Machine-learning estimates, not calculations

When a phosphorus–copper defect pair (P_{Al}–Cu_{i}) in alpha-alumina is calculated with surrogate HSE06, the pair binding energy (positive if bound) for P_{Al}′′ + Cu_{i}′ ⇌ (P_{Al}–Cu_{i})′′′ is 3.13 eV. When a vacancy–potassium defect pair (V_{Si}–K_{i}) in alpha-quartz silica is calculated with ML-HSE06, the pair binding energy (positive if bound) for V_{Si}′ + K_{i}• ⇌ (V_{Si}–K_{i})× is 3.41 eV. When an iodine–sulfur defect pair (ISi–SC) in 3C-silicon carbide [F-43m] is calculated with surrogate HSE06 (remark: shallow levels aren't counted), the (2+/1+) defect level above the top of the valence band is 1.61 eV. We ran estimated HSE06 on P on N's site next to interstitial C in wurtzite GaN [P63mc] and found that its pair binding energy (positive if bound) for P_{N}× + C_{i}′ ⇌ (P_{N}–C_{i})′ is 0.36 eV. When Sc on Zn's site next to interstitial O in InGaZnO4 [P2/m] (an ordered alloy) is calculated with ML-HSE06, the pair binding energy (positive if bound) for EF = Ev + Eg/2 is 0.23 eV. When a silicon–titanium defect pair (SiGa–TiGa) in cubic gallium arsenide is calculated with ML-estimated HSE06, the pair binding energy (positive if bound) for Si_{Ga}• + Ti_{Ga}× ⇌ (Si_{Ga}–Ti_{Ga})• is 0 eV. When a chlorine–nitrogen defect pair (ClP–NP) in zinc-blende indium phosphide is calculated with estimated HSE06, the pair binding energy (positive if bound) for Cl_{P}•• + N_{P}× ⇌ (Cl_{P}–N_{P})•• is 0.11 eV. We ran estimated HSE06 on boron diffusing interstitially in wurtzite zinc oxide [P6_3mc] (q=+1) and found that its migration barrier is 1.17 eV. When a germanium–nickel defect pair (Ge_{Zr}–Ni_{i}) in ZrSiO4 (zirconium silicate) [I4_1/amd] is calculated with surrogate HSE06, the pair binding energy (positive if bound) for Ge_{Zr}× + Ni_{i}••• ⇌ (Ge_{Zr}–Ni_{i})••• is 0.65 eV. We ran surrogate HSE06 on a chlorine–vacancy defect pair (ClO–VO) in wurtzite beryllium oxide [P6_3mc] (remark: shallow levels aren't counted) and found that its (1-/3-) defect level above the top of the valence band is 8.41 eV. We ran ML-HSE06 on a germanium–nitrogen defect pair (Ge_{Zr}–N_{i}) in monoclinic zirconia [P2_1/c] and found that its pair binding energy (positive if bound) for neutral pair from neutral constituents is 0.77 eV. We ran estimated HSE06 on a fluorine–titanium defect pair (FO–TiSi) in sinoite (disilicon dinitride oxide) and found that its pair binding energy (positive if bound) for F_{O}• + Ti_{Si}× ⇌ (F_{O}–Ti_{Si})• is 0.6 eV. We ran surrogate HSE06 on Cu on In's site next to Ga on In's site in bixbyite In2O3 [Ia-3] and found that its pair binding energy (positive if bound) for EF = Ev + Eg/2 is 0.11 eV. When a zirconium–sodium defect pair (Zr_{Hf}–Na_{i}) in monoclinic hafnium oxide is calculated with ML-estimated HSE06 (remark: shallow levels aren't counted), the (1+/0) defect level above the top of the valence band is 5.22 eV. When Al on Si's site next to Al on Si's site in beta-Si3N4 [P63/m] is calculated with ML-estimated HSE06 (remark: shallow levels aren't counted), the (1-/2-) defect level above the top of the valence band is 1.58 eV. When an iron–silicon defect pair (Fe_{i}–Si_{i}) in diamond cubic silicon [Fd-3m] is calculated with ML-HSE06, the pair binding energy (positive if bound) for Fe_{i}× + Si_{i}′ ⇌ (Fe_{i}–Si_{i})′ is 1.55 eV. We ran ML-HSE06 on Te migration by the interstitial mechanism in HfZrO4 [Pc] (ordered ferroelectric, charge 0) and found that its migration barrier is 1.06 eV. When a fluorine–niobium defect pair (FSe–NbZn) in sphalerite zinc selenide is calculated with ML-predicted HSE06, the pair binding energy (positive if bound) for p-type limit, EF = Ev is -0.1 eV. We ran ML-HSE06 on a zinc–selenium defect pair (Zn_{W}–Se_{i}) in 2H-tungsten diselenide (remark: shallow levels aren't counted) and found that its (1+/0) defect level below the bottom of the conduction band is 1.37 eV. We ran estimated HSE06 on a beryllium–strontium defect pair (BeAl–SrLa) in rhombohedral perovskite lanthanum aluminate (remark: shallow levels aren't counted) and found that its (1-/2-) defect level above the top of the valence band is 0.91 eV. When bromine diffusing interstitially in hexagonal lanthanum oxide [P-3m1] (q=+3) is calculated with estimated r²SCAN, the migration barrier is 1.53 eV. When a magnesium–carbon defect pair (Mg_{Al}–C_{i}) in wurtzite aluminum nitride [P6_3mc] is calculated with ML-predicted HSE06, the pair binding energy (positive if bound) for Mg_{Al}′ + C_{i}× ⇌ (Mg_{Al}–C_{i})′ is 0.49 eV. When diffusion of calcium-site niobium via calcium vacancies in fluorite-type calcium fluoride [Fm-3m] (q=-1) is calculated with surrogate r²SCAN, the migration barrier is 2.58 eV. We ran ML-HSE06 on an indium–vacancy defect pair (InY–VO) in cubic yttrium oxide [Ia-3] (remark: shallow levels aren't counted) and found that its (1+/0) defect level above the top of the valence band is 3.62 eV.